Estimates, from a fitted model

# ML-estimated fundamental band gap [eV]; ML-estimated enthalpy of formation from the elements [eV/atom]; ML-estimated thermal conductivity k [W/m·K]; ML-estimated bulk modulus [GPa]
Sr0.3Ba0.4Mn0.3Mo0.99W0.01O4 [I41/a, No. 88]: 2.57 -2.5 1.99 68
LiAl0.5Ga0.5S2: 4.23 -1.4 6.2 49.5
In1.69Tl0.31Se2.1: 1.24 -0.58 0.80 33.1
Ho2Zr2Se7: 0.90 -1.8 0.92 60
GePSe: 1.82 -0.27 3.87 24.1
OBr: 3.40 -0.07 2.15 8.9
Cd0.96Zn0.04Te [F-43m, No. 216]: 1.53 -0.50 3.37 41.5
K2ZnSe10: 1.90 -0.47 0.64 17.7
SrZnSeO: 3.07 -2.0 2.43 65
Ag0.78In0.15Ga0.85Se2: 1.78 -0.54 0.65 47.8
DyCa6Rb0.1K0.9O8 [Pm-3]: 6.13 -3.2 3.33 102
NaH6Cl0.9N0.1O5 [P-1, No. 2]: 5.38 -0.8 1.16 19.6
Ca2.75Sr0.25Al2N4: 3.48 -1.3 3.54 117
Cr0.2S0.8ZnO4: 3.51 -1.7 2.45 70
CsZn4Ga5Te12: 1.72 -0.56 1.52 27.7
Na3TlH6O6 [R-3c]: 3.46 -1.2 2.11 33.0
Al5Cd2PS12: 3.39 -1.1 1.39 43.9
Dy1.99La0.01Sn2O7: 4.81 -2.9 2.67 199
Zr0.3Zn2Ru1.7O7: 0.46 -1.5 3.79 179
Al2O0.3Se2.7: 3.29 -1.3 1.72 34.2
SrFeSeO: 1.53 -1.9 2.64 61
Cd4Bi2I3: 1.54 -0.36 0.470 23.5
NdSe4O: 1.58 -1.3 1.21 40.1
EuTiBrS3: 1.14 -1.8 1.16 39.1